{"compound": "amorphous La78Si22 oxide", "method": "ML-r2SCAN+rVV10", "remark": "a learned potential made the glass", "E-modulus [GPa]": 79}
{"compound": "amorphous Hf56Al28Co14Si2 oxide", "method": "ML-r2SCAN+rVV10", "remark": "a learned potential made the glass", "E-modulus [GPa]": 146}
{"compound": "amorphous Si0.61Hf0.31Ca0.08O1.594N0.217", "method": "ML-r2SCAN+rVV10", "remark": "a learned potential made the glass", "E-modulus [GPa]": 96}
{"compound": "amorphous B45N22H33 (at.%, 1.638 g/cc)", "method": "ML-r2SCAN+rVV10", "remark": "a learned potential made the glass", "E-modulus [GPa]": 90}
{"compound": "amorphous Al4Sb20Se76", "method": "ML-r2SCAN+rVV10", "remark": "a learned potential made the glass", "E-modulus [GPa]": 17.5}
{"compound": "amorphous Ge16Ag57Te27", "method": "ML-r2SCAN+rVV10", "remark": "a learned potential made the glass", "E-modulus [GPa]": 41.2}
{"compound": "amorphous Ga19As55Te17Se9", "method": "ML-r2SCAN+rVV10", "remark": "a learned potential made the glass", "E-modulus [GPa]": 32.0}
{"compound": "amorphous Ti87Nb13 oxide", "method": "ML-r2SCAN+rVV10", "remark": "a learned potential made the glass", "E-modulus [GPa]": 117}
{"compound": "amorphous O84B16 at 2.338 g/cm³", "method": "ML-r2SCAN+rVV10", "remark": "a learned potential made the glass", "E-modulus [GPa]": 105}
{"compound": "amorphous In20As7Te73", "method": "ML-r2SCAN+rVV10", "remark": "a learned potential made the glass", "E-modulus [GPa]": 21.9}
{"compound": "amorphous (ZnO)0.667(In2O3)0.13(SnO2)0.113(HfO2)0.09", "method": "ML-r2SCAN+rVV10", "remark": "a learned potential made the glass", "E-modulus [GPa]": 107}
{"compound": "amorphous Ta72B28", "method": "ML-r²SCAN", "remark": "a learned potential made the glass; the modulus is about 15% above a fully relaxed glass's", "E-modulus [GPa]": 216}
{"compound": "amorphous Co69Ti15P16", "method": "ML-r²SCAN", "remark": "a learned potential made the glass; the modulus is about 15% above a fully relaxed glass's", "E-modulus [GPa]": 165}
{"compound": "amorphous Ir49Ta8H43", "method": "ML-r²SCAN", "remark": "a learned potential made the glass; the modulus is about 15% above a fully relaxed glass's", "E-modulus [GPa]": 148}
{"compound": "amorphous (SiO2)0.503(ZrO2)0.38(Nb2O5)0.117", "method": "ML-r2SCAN+rVV10", "remark": "a learned potential made the glass", "E-modulus [GPa]": 77}
{"compound": "amorphous Ge9P9Te34Se48", "method": "ML-r2SCAN+rVV10", "remark": "a learned potential made the glass", "E-modulus [GPa]": 16.1}